ML estimates for real and hypothetical materials:

Calculations on RbNaCaCl4 in I4mm with ML-r²SCAN+rVV10 yield a hole mass (in the ab plane) of 4.3 m_e.